ML-r²SCAN+rVV10 predicts that non-crystalline Ta₀.₅₂Si₀.₂₄Sc₀.₂₄O₀.₃₉N₁.₁₇ (remark: a learned potential made the glass) has a formation energy E_f of -1.81 eV/atom. ML-r²SCAN gives CsKCu₂TeS(001) surface (space group #59) a valence band maximum below the vacuum level of 3.28 eV. ML-r²SCAN+rVV10 with HSE06 band edges predicts that v_Al in InAl₃Sb₄ (space group #215) (growth conditions giving the lowest defect formation energy) (remark: further charges may be stable) has a formation energy with the Fermi level at midgap of 2.13 eV. ML-r²SCAN gives ThSn₂GeO₈ (space group #121) a m_h of 2.91 m_e. ML-r²SCAN+rVV10 gives non-crystalline SiO₂-Al₂O₃-Ga₂O₃ (molar ratio 83:9.9:7) (remark: a learned potential made the glass) a dens. of 2.53 g/cm3. ML-r²SCAN predicts that LaMgGe(111) surface (space group #139) has a vacuum work function of 3.03 eV. ML-r²SCAN+rVV10 predicts that Rb2PbTeSe (space group P21/m) has a m_h of 1.03 m_e. an ML model of the study of a defect (r²SCAN, against HSE06's band edges) predicts that Zn_Ga in Li₃AgAu₂Ga₆O₁₂ (space group #162) (remark: further charges may be stable) has a defect formation energy at mid-gap under the most favorable growth conditions of -0.28 eV. ML-r²SCAN gives Mn₂PdSi(111) surface (space group #225) a vacuum work function of 4.02 eV. ML-HSE06 + SOC predicts that the Zn₀.₈₇₅Mg₀.₁₂₅O/Al₀.₆₈₇₅In₀.₃₁₂₅N interface (substrate: Al₀.₁₈₇₅Ga₀.₈₁₂₅N(0001)) (remark: this method failed a lab check) has a CBM of the second layer relative to the first layer of -0.02 eV. ML-r²SCAN gives SrY₃HfN₅ (space group #156) a r2SCAN-BTE orientationally averaged lattice thermal conductivity at 300 K in the isotopically pure limit of 8.8 W/m·K. ML-r²SCAN predicts that Ga and Hf on each other's sites in HfGa₂ (space group #141) (charge: 0) has a total energy change on exchanging the positions of two nearby atoms of 2.45 eV. ML-r²SCAN predicts that Sn₃TiO₆ (space group #146) (absolute temperature 300 K) has a lattice contribution to thermal conductivity in the isotopically pure limit of 6.0 W/m·K. an ML model of a dielectric-dependent hybrid + SOC gives the β-Ga₁.₅Al₀.₅O₃/β-In₀.₂₅Al₀.₇₅GaO₃ interface (substrate: β-Al₁.₅In₀.₂₅Ga₀.₂₅O₃(001)) (remark: this method failed a lab check) a CBM of the second layer relative to the first layer of 0.01 eV. ML-r²SCAN+rVV10 predicts that non-crystalline Te₆₂Ge₁₉As₁₁Se₈ (remark: a learned potential made the glass) has a formation energy E_f of 0.06 eV/atom. ML-r²SCAN with HSE06 band edges gives H-terminated diamond(111) covered by Zr₂Pd (remark: this method failed a lab check) a φ_Bn of 4.34 eV.